Estimated by a model fitted to DFT

D019 Ti3Al(10-10)/TaN(10-10) (P-6m2) interface by ML-r2SCAN+rVV10 -> work of interfacial separation 3.81 J m-2